compound	space group	method	result
BiSeI	P63mc	ML-r2SCAN and r2SCAN+rVV10	ω<sub>LO</sub>,max 179 cm⁻¹
Ba<sub>2</sub>Tc<sub>2</sub>O<sub>13</sub>	No. 5	ML-r2SCAN+U+rVV10	Young's modulus E 31.4 GPa
ScRh5Ga4	P4/mmm	ML-r²SCAN	spectral reflectance R(λ) at 450 nm 45.8 %
SrCaYRuO<sub>6</sub>	No. 4	ML-r2SCAN+U+rVV10	Young's modulus E 186 GPa
MoNi8	Imma	ML-r²SCAN	interband part of Im ε(ω) at a photon energy of 2 eV 34.4
CsHoTe<sub>2</sub>	No. 166	ML-r2SCAN+rVV10 shifted to the HSE06 gap	birefringence value (Δn) at λ = 589 nm 0.216
Sn(SeCN)<sub>2</sub>	No. 2	ML-r2SCAN+rVV10 and r2SCAN	hole polaron coupling constant (Froehlich alpha) 3.5
RbAgSe<sub>3</sub>	No. 15	ML-r2SCAN+rVV10	frequency of the uppermost LO branch as q → 0 249 cm⁻¹